fcc Pd, isolated N solute atom
functional: ML-r2SCAN
enthalpy of solution from the pure element: 1.65 eV